Machine-learning estimates, not calculations

[surrogate r²SCAN+rVV10] YNi2(100) deposited on Ni3C(11-23): work of separation = 4 J/m²
[surrogate r²SCAN+rVV10] ScPt3(100) deposited on RbCl(110) (remark: this method failed a lab check: work of separation): work of separation = 0.5 J/m²
[surrogate r²SCAN+rVV10] Ba3SnO(110) deposited on NdTe(100): work of separation = 0.6 J/m²
[surrogate r²SCAN+rVV10] NbB(111) deposited on SrGeO3(11-1) (remark: this method failed a lab check: work of separation): work of separation = 1.4 J/m²
[surrogate r²SCAN+rVV10] AuSn4(010) deposited on Mg2NF(001) (remark: this method failed a lab check: work of separation): work of separation = 0.7 J/m²
[surrogate r²SCAN+rVV10] CsAu(110) deposited on GdAlO3(001): work of separation = 0.3 J/m²
[surrogate r²SCAN+rVV10] ZrAl3(001) deposited on monoclinic Al2O3(100) (remark: this method failed a lab check: work of separation): work of separation = 0.7 J/m²
[surrogate r²SCAN+rVV10] TaNi3(100) deposited on Ag(110): work of separation = 2.8 J/m²
[surrogate r²SCAN+rVV10] Hf(0001)/rock salt-structured BaO(110) (remark: this method failed a lab check: a work of adhesion's change between two substrates): work of separation = 2.1 J/m²
[surrogate r²SCAN+rVV10] Co2MnAl(110) deposited on V3Ge(110): work of separation = 4.9 J/m²
[surrogate r²SCAN+rVV10] Au(001)/ruthenium diboride-structured OsB2(110) (remark: this method has passed no lab check, and failed one on pairs that react): work of separation = 2.8 J/m²
[surrogate r²SCAN+rVV10] P42/mnm Ti2N(210) on C2/m CoGe(001): work of separation = 4.3 J/m²
[surrogate r²SCAN+rVV10] Ba3SnO(111) deposited on Sr3GaN3(0001) (remark: this method failed a lab check: work of separation): work of separation = 1.4 J/m²
[surrogate r²SCAN+rVV10] HoHg(110) deposited on InGaN2(010) [wurtzite (10-10)] (remark: this method failed a lab check: work of separation): work of separation = 2.8 J/m²
[surrogate r²SCAN+rVV10] HfH2(112) deposited on Co2MnSi(111): work of separation = 3.5 J/m²
[surrogate r²SCAN+rVV10] K3Bi(0001) deposited on K3Sb(0001): work of separation = 0.5 J/m²
[surrogate r²SCAN+rVV10] YbIn(111) deposited on NbSe2(0001): work of separation = 1.6 J/m²
[surrogate r²SCAN+rVV10] monoclinic BiVO4(010) deposited on CoO(100): work of separation = 0.9 J/m²
[surrogate r²SCAN+rVV10] NbAu2(10-10) deposited on ScGe(010): work of separation = 3 J/m²
[surrogate r²SCAN+rVV10] Ag(111) deposited on TaRu(101): work of separation = 2.9 J/m²
[surrogate r²SCAN+rVV10] Pt(111) deposited on CrB(021): work of separation = 5.5 J/m²
[surrogate r²SCAN+rVV10] PrHg(111) deposited on Rh(111): work of separation = 3.5 J/m²
[surrogate r²SCAN+rVV10] Nd2O3(0001) deposited on Tb2O2Te(101): work of separation = 1.2 J/m²
[surrogate r²SCAN+rVV10] Fm-3m Al(111) on I41/amd WB(001): work of separation = 3.2 J/m²